Machine-learning estimates, not calculations

Compound & Space group & System & Theory & Remark & Result \\
\hline
HfSiO4 & I41/amd & Ge on Si's site next to La on Hf's site & ML-HSE06 hybrid DFT & shallow levels aren't counted & (+/0) thermodynamic transition level above the valence band edge 0.15 eV \\
wurtzite aluminum nitride & P6$_3$mc & B$_\text{Al}$-As$_\text{N}$ complex & ML-HSE06 hybrid DFT & shallow levels aren't counted & (4+/3+) thermodynamic transition level above the valence band edge 0.28 eV \\
zinc-blende GaSb & F-43m & Zn on Ga's site next to interstitial Li & estimated HSE06 hybrid DFT & - & binding energy E$_b$ (energy released on pairing) for Zn$_\text{Ga}$′ + Li$_\text{i}^{•}$ → (Zn$_\text{Ga}$–Li$_\text{i}$)$^{×}$ 0.32 eV \\
wurtzite gallium(III) nitride & P6$_3$mc & Mn$_\text{Ga}$-Mn$_\text{Ga}$ complex & ML-estimated HSE06 hybrid DFT & - & binding energy E$_b$ (energy released on pairing) for neutral pair from neutral constituents 0.56 eV \\
ferroelectric orthorhombic hafnia & - & Cu$_\text{i}$-Va$_\text{O}$ complex & estimated HSE06 hybrid DFT & shallow levels aren't counted & (3−/4−) thermodynamic transition level above the valence band edge 6.05 eV \\
HZO (HfZrO$_4$) & Pc & Co$_\text{i}$-P$_\text{Hf}$ complex, an ordered alloy & estimated HSE06 hybrid DFT & - & binding energy E$_b$ (energy released on pairing) for P$_\text{Hf}^{•}$ + Co$_\text{i}^{×}$ → (P$_\text{Hf}$–Co$_\text{i}$)$^{•}$ 1.03 eV \\
β-gallium(III) oxide & - & Zn$_\text{Ga}$-Cu$_\text{Ga}$ complex & ML-estimated HSE06 hybrid DFT & - & binding energy E$_b$ (energy released on pairing) for Fermi level in the middle of the gap -0.13 eV \\
bixbyite indium(III) oxide & Ia-3 & Co$_\text{i}$-Zn$_\text{In}$ complex & estimated HSE06 hybrid DFT & - & binding energy E$_b$ (energy released on pairing) for Zn$_\text{In}^{×}$ + Co$_\text{i}^{••}$ → (Zn$_\text{In}$–Co$_\text{i}$)$^{••}$ 1.73 eV \\
zinc blende gallium(III) phosphide & F-43m & K$_\text{i}$-Cl$_\text{P}$ complex & ML-predicted HSE06 hybrid DFT & - & binding energy E$_b$ (energy released on pairing) for neutral pair from neutral constituents 0.26 eV \\
monoclinic ZrO2 & P21/c & Mo on Zr's site next to Re on Zr's site & estimated HSE06 hybrid DFT & - & binding energy E$_b$ (energy released on pairing) for Mo$_\text{Zr}$′ + Re$_\text{Zr}$′′ → (Mo$_\text{Zr}$–Re$_\text{Zr}$)′′′ 0.07 eV \\
alpha-Al2O3 & R-3c & Si on Al's site next to W on Al's site & ML-predicted HSE06 hybrid DFT & shallow levels aren't counted & (+/0) thermodynamic transition level above the valence band edge 5.99 eV \\
zinc-blende InP & F-43m & Li on In's site next to interstitial F & ML-predicted HSE06 hybrid DFT & - & binding energy E$_b$ (energy released on pairing) for Li$_\text{In}$′′ + F$_\text{i}$′ → (Li$_\text{In}$–F$_\text{i}$)′′′ -0.41 eV \\
h-boron nitride & - & H$_\text{i}$-F$_\text{N}$ complex & ML-estimated HSE06 hybrid DFT & - & binding energy E$_b$ (energy released on pairing) for F$_\text{N}^{×}$ + H$_\text{i}$′ → (F$_\text{N}$–H$_\text{i}$)′ 1.22 eV \\
4H-silicon carbide & P6$_3$mc & La$_\text{Si}$-Cl$_\text{C}$ complex & ML-estimated HSE06 hybrid DFT & - & binding energy E$_b$ (energy released on pairing) for Fermi level in the middle of the gap 2.39 eV \\
diamond (carbon) & - & Cl$_\text{i}$-S$_\text{C}$ complex & ML-HSE06 hybrid DFT & - & binding energy E$_b$ (energy released on pairing) for S$_\text{C}^{•}$ + Cl$_\text{i}^{•}$ → (S$_\text{C}$–Cl$_\text{i}$)$^{••}$ -0.05 eV \\
quartz-type germania & - & N$_\text{i}$-B$_\text{Ge}$ complex & surrogate HSE06 hybrid DFT & - & binding energy E$_b$ (energy released on pairing) for B$_\text{Ge}$′ + N$_\text{i}^{•}$ → (B$_\text{Ge}$–N$_\text{i}$)$^{×}$ 2.18 eV \\
β-silicon nitride & - & Ge$_\text{Si}$-Ca$_\text{Si}$ complex & ML-estimated HSE06 hybrid DFT & shallow levels aren't counted & (+/0) thermodynamic transition level above the valence band edge 0.38 eV \\
α-quartz silicon dioxide & - & K$_\text{i}$-Cu$_\text{i}$ complex & ML-estimated HSE06 hybrid DFT & - & binding energy E$_b$ (energy released on pairing) for Cu$_\text{i}^{••}$ + K$_\text{i}^{•}$ → (Cu$_\text{i}$–K$_\text{i}$)$^{•••}$ -1.35 eV \\
IGZO (InGaZnO$_4$) & P2/m & Ta$_\text{In}$-La$_\text{In}$ complex, an ordered alloy & ML-estimated HSE06 hybrid DFT & - & binding energy E$_b$ (energy released on pairing) for La$_\text{In}^{×}$ + Ta$_\text{In}^{••}$ → (La$_\text{In}$–Ta$_\text{In}$)$^{••}$ 0.19 eV \\
copper(I) oxide (Cu$_2$O) & Pn-3m & Cl$_\text{O}$-Cd$_\text{Cu}$ complex & ML-HSE06 hybrid DFT & - & binding energy E$_b$ (energy released on pairing) for Fermi level at the valence band maximum -0.47 eV \\
zinc-blende SiGe & F-43m & Ag on Si's site next to interstitial C, an ordered alloy & estimated HSE06 hybrid DFT & - & binding energy E$_b$ (energy released on pairing) for Ag$_\text{Si}$′ + C$_\text{i}^{×}$ → (Ag$_\text{Si}$–C$_\text{i}$)′ 0.97 eV \\
nickel monosilicide (NiSi) & Pnma & migration of the Ge$_\text{Si}$–Va$_\text{Si}$ pair, orthorhombic & surrogate r2SCAN meta-GGA & - & migration barrier 1.69 eV \\
tetragonal STO & I4/mcm & F$_\text{O}$-B$_\text{Sr}$ complex & ML-estimated HSE06 hybrid DFT & shallow levels aren't counted & (2+/0) thermodynamic transition level above the valence band edge 3.13 eV \\
rhombohedral perovskite LAO & - & O$_\text{La}$-Ge$_\text{Al}$ complex & ML-HSE06 hybrid DFT & - & binding energy E$_b$ (energy released on pairing) for Ge$_\text{Al}^{•}$ + O$_\text{La}$′′ → (Ge$_\text{Al}$–O$_\text{La}$)′ 0.52 eV \\